Machine-learning estimates, not calculations

estimated r2SCAN+rVV10 predicts that Rh(111) deposited on ZrO2(111) (baddeleyite type) (remark: this method failed a lab check: a work of adhesion's change between two substrates) has an ideal work of separation (W_sep) of 1.43 J m-2.
estimated r2SCAN+rVV10 predicts that NbTe2(20-1) on Be(0001) has a separation work of 0.48 J m-2.
estimated r2SCAN+rVV10 predicts that CaAg(001) on Ag2F(10-10) has a separation work of 3.08 J m-2.
estimated r2SCAN+rVV10 gives ThIr5(11-21) on hexagonal Co(10-11) a separation work of 4.13 J m-2.
estimated r2SCAN+rVV10 predicts that Os(0001) deposited on rock salt-type LiF(001) (remark: this method failed a lab check: a work of adhesion's change between two substrates) has an ideal work of separation (W_sep) of 0.51 J m-2.
estimated r2SCAN+rVV10 gives AgAlS2(103) on CuCrO2(11-20) a separation work of 1.8 J m-2.
estimated r2SCAN+rVV10 gives F-43m InAs(110) on R-3m NaInSe2(10-14) a separation work of 0.47 J m-2.
estimated r2SCAN+rVV10 predicts that CdO(100) on cubic GeTe(100) has a separation work of 0.9 J m-2.